Every entry in this file is a machine-learned estimate of what the listed functional would return, not a calculated or measured result. Some random noise has been added.

The separation energy per unit area (after relaxation, impurity kept on the side that minimizes the energy) that ML-r2SCAN+rVV10 assigns to an interface holding an amount of Si equivalent to 0.88 ML between Os(0001) and Ga2O3(100) (β-gallia structure) (remark: this method failed a lab check: a work of adhesion's change between two substrates) is 0.5 J/m2.
With ML-r2SCAN+rVV10, the work of adhesion (energy per area to part the interface into relaxed surfaces, leaving the impurity where the energy is lower) for the Mo(110)/La2O3(0001) (A-type sesquioxide structure) stack with 2.8e14 C atoms per square centimetre between the layers (remark: this method failed a lab check: a work of adhesion's change between two substrates) is about 1.3 J/m².
The value we adopt for the ML-r2SCAN relaxed film-substrate work of separation of TiN(001) on YF3(010) (β-YF3 structure) with 1.3e15 atoms/cm² of Mg between them (remark: not checked against measurements) is 0.3 J/m2.
Method: ML-r2SCAN; property: film-substrate work of separation (including relaxation, with the impurity remaining on the surface where it is more stable); structure: the Ni(111)-on-ilmenite-type ZnTiO3(0001) interface carrying F at an areal density of 12.0 nm^-2 (remark: not checked against measurements); value: 0.6 J/m².
ML-r2SCAN+rVV10 work of adhesion (energy per area to part the interface into relaxed surfaces, leaving the impurity where the energy is lower) for the Cu(111)/B-ended NbB2(0001) (aluminium diboride structure) interface with 1.1e15 atoms/cm² of H (remark: this method has passed no lab check, and failed one on pairs that react): 1.4 J/m2.
